Estimated by a model fitted to DFT

With ML-estimated r2SCAN, we obtain for vacancy-assisted Zn on Si sites (with V_Si) with charge -1 in SiC (P63mc) (4H) a migration barrier of 3.73 eV.